ML estimates (not calculations):

With ML-r2SCAN+rVV10, we obtain for TbBiSe2I2 [Pca21] (at 300 K) a lattice thermal conductivity (c) of 0.47 W/(m K). With ML-DFT (r2SCAN), we obtain for rhombohedral Y6CoO12 [R-3, rhombohedral] (at T = 300 K) a lattice thermal conductivity (c) of 4.8 W/(m K).